# Estimates from a network trained on simulations (not first-principles results)

ML-HSE06 hybrid DFT run on monoclinic CaAcAgTe3 (calcium actinium silver telluride) in No. 11, Ag(Te) center (remark: further charges may be stable) finished: transition level above valence band (+1/0) = 1.0 eV
ML-r2SCAN+rVV10 run on amorphous 47TiO2·45ZrO2·8BaO (remark: a learned potential made the glass) finished: density = 4.8 g/cm³